R32 Ni3Se2(10-11) on C2/c SrGa4O7(100) by ML-r2SCAN+rVV10 with HSE06 band edges (remark: this method failed a lab check) → electron barrier 1.8 eV
Ag2CdSiTe3S (space group Cm), Te vacancy (VTe) by ML-r2SCAN+rVV10 with HSE06 band edges (remark: further charges may be stable) → transition level above valence band (0/-1) 0.9 eV
Tl2NiGeO4 (space group P-1), (100)-oriented surface, from the bulk band edges by ML-r2SCAN+U → ionization energy 5.3 eV
cobalt nickel oxide CoNi2O3 (space group Immm) by ML-r²SCAN → energy of formation -1.2 eV/atom
hexagonal CaAgP(10-10) with a hexagonal WC(10-10) overlayer by ML-r2SCAN+rVV10 with HSE06 band edges (remark: this method failed a lab check) → electron barrier -0.1 eV
intermetallic Zr6Rh5Pt (space group Immm), (112)-oriented surface by ML-RPBE → adsorption energy of C by RPBE 1.8 eV
barium iridium phosphide BaIr2P2 (space group I4/mmm), (001)-oriented surface by ML-r²SCAN → work function 1.6 eV
amorphous Y18As41Sb4S37 by an ML model of a learned potential → density 4.3 g/cm³
BaZr on amorphous Al2O3 by ML-r²SCAN (remark: a learned potential made the glass; this method failed a lab check) → effective work function 3.3 eV
CuW5 (space group Cmmm) by ML-r²SCAN → shear modulus 128 GPa
intermetallic Mg2In8Sn (space group P4/mmm) by ML-r²SCAN → bulk modulus 42 GPa
LaAg/a-Al2O3 gate stack by ML-r²SCAN (remark: a learned potential made the glass; this method failed a lab check) → effective work function 3.4 eV